Machine-learning estimates for real and hypothetical materials:

Mg4ZnAg3 [#25]
functional: ML-r2SCAN
bulk modulus: 63 GPa

MgMn2MoO6 [#4]
functional: ML-r2SCAN+U
bulk modulus: 140 GPa

CaRhSi3 [#223]
functional: ML-r2SCAN
bulk modulus: 119 GPa

C22H28Cd3N2O14P2 [#2]
functional: ML-r2SCAN+rVV10
bulk modulus: 25.4 GPa

Zr5Se [C2/m]
functional: ML-r2SCAN
bulk modulus: 96 GPa

Tm5Al3Ga2Ni2Au3 [#129]
functional: ML-r2SCAN
bulk modulus: 101 GPa

Ca2Nb6Sb9 [#129]
functional: ML-PBEsol
bulk modulus: 82 GPa

Y3NiHfN5 [#12]
functional: ML-r2SCAN+D4
bulk modulus: 184 GPa